Rough figures, taken from calculations and perturbed at random

At the approximate r2SCAN level, vacancy-mediated Ti_Zn (V_Zn partner) with charge 0 in ZnO (P63mc) (wurtzite) shows a long-range migration barrier (within the (0 0 1) plane) of 1.34 eV.
According to approximate r2SCAN, Hf migration by the interstitial mechanism in Si (Fd-3m) (diamond-cubic, charge +1, unpaired electrons: 3) (remark: If the spin changes on the way, to 1 unpaired electrons, the barrier in r2SCAN could be as low as 2.18 eV; If the spin changes on the way, to 1 unpaired electrons, the barrier in HSE06 could be as low as 2.21 eV) has a migration energy (in all three dimensions) of 2.81 eV.
At the approximate r2SCAN level, vacancy-mediated aluminum diffusion in Ru (P63/mmc) (hcp, on Ru's site, paired with a vacancy of Ru) shows a rate-limiting migration barrier (in all three dimensions) of 2.44 eV.
According to approximate r2SCAN, interstitial Ga in the +3 charge state in ZnSe (zinc-blende) has an energy barrier for diffusion (excluding formation) (in all three dimensions) of 1.6 eV.
According to approximate r2SCAN, Mn substituting Ta and migrating via a Ta vacancy in Ta (Im-3m) (bcc) has a migration barrier (in all three dimensions) of 0.84 eV.
At the approximate r2SCAN level, migration of interstitial iron in TiO2 (I41/amd) (anatase, charge +3, unpaired electrons: 5) shows a migration barrier (in all three dimensions) of 0.26 eV.
According to approximate r2SCAN, the +2 state of Hf in interstitial configuration in BN (hexagonal, unpaired electrons: 2) has a kinetic barrier to long-range diffusion (within the (0 0 1) plane) of 1.17 eV.
At the approximate HSE06 level, the W interstitial carrying total charge +2 in zircon, ZrSiO4 (unpaired electrons: 2) (remark: If the spin changes on the way, to 0 unpaired electrons, the barrier in r2SCAN could be as low as 0.99 eV; If the spin changes on the way, to 0 unpaired electrons, the barrier in HSE06 could be as low as 1.05 eV) shows a migration energy (along [0 0 1]) of 1.02 eV.
According to approximate HSE06, interstitial Sb, q = -1 in ZnS (F-43m) (zinc-blende) (remark: In r2SCAN a form with the displaced host atom further from the guest, or the host further rearranged, lies up to 0.2 eV below the lowest compact form) has a migration barrier (in all three dimensions) of 0.21 eV.
According to approximate r2SCAN, Ca_i [+2] in bixbyite In2O3 has a migration energy (in all three dimensions) of 0.9 eV.
At the approximate r2SCAN level, the -1 state of H interstitial in SiC (4H) shows a migration barrier (within the (0 0 1) plane) of 2.14 eV.
According to approximate HSE06, interstitial Pt [0] in ZrO2 (monoclinic) (remark: The lowest form's or the saddle's largest moves, in the smaller cell and then in HSE06, add up to over 0.8 Å, so HSE06's value is less sure) has a diffusion barrier (within the (1 0 0) plane) of 2.24 eV.
At the approximate r2SCAN level, the -3 state of the Al_Y-V_Y pair in Y2O3 (bixbyite) shows an energy barrier for diffusion (excluding formation) (in all three dimensions) of 1.95 eV.
According to approximate HSE06, substitutional Hf on the B sublattice diffusing with a B vacancy [-2] in BAs (F-43m) (zinc-blende) (remark: In r2SCAN the search met a form with two or more host atoms on other elements' sites, 1.5 eV under the path's top; In r2SCAN, at the lowest form, the triplet lies only +0.37 eV from the closed shell before it relaxes, and it has a path only in the smaller cell) has a kinetic barrier to long-range diffusion (in all three dimensions) of 3.2 eV.
At the approximate r2SCAN level, F interstitial carrying total charge -1 in wurtzite GaN shows a hopping barrier for long-range diffusion (along [0 0 1]) of 2.4 eV.
According to approximate HSE06, interstitial Hf with charge +1 in ZnTe (zinc-blende, unpaired electrons: 3) (remark: The search reached its limit of time before it had tried every likely hop, so a lower path is likelier than usual; If the spin changes on the way, to 1 unpaired electrons, the barrier in r2SCAN could be as low as 0.99 eV) has a hopping barrier for long-range diffusion (in all three dimensions) of 1.82 eV.
According to approximate r2SCAN, vacancy-assisted Cu on Ti sites (with V_Ti) in hcp Ti has a migration barrier (within the (0 0 1) plane) of 1.16 eV.
According to approximate HSE06, carbon migration by the interstitial mechanism in HfZrO4 (Pc) (ordered ferroelectric, charge +4) has a migration energy (along [1 0 0]) of 0.97 eV.
At the approximate HSE06 level, P interstitial [+1] in In0.5Ga0.5As, with In and Ga in alternate (001) planes (the real alloy is mostly random) shows a migration energy (within the (0 0 1) plane) of 1 eV.
According to approximate r2SCAN, Li interstitial in the +1 charge state in YOF (R-3m) (rhombohedral) (remark: The lowest form's or the saddle's largest moves, in the smaller cell and then in HSE06, add up to over 0.8 Å, so HSE06's value is less sure) has a diffusion barrier (within the (0 0 1) plane) of 2.2 eV.
At the approximate r2SCAN level, La_i(+3) in wurtzite AlN (remark: In r2SCAN a form with the displaced host atom further from the guest, or the host further rearranged, lies up to 1.0 eV below the lowest compact form) shows a diffusion barrier (within the (0 0 1) plane) of 1.54 eV.
According to approximate HSE06, interstitial Ru diffusion in BeO (P63mc) (wurtzite, charge +2) has a diffusion barrier (in all three dimensions) of 3.39 eV.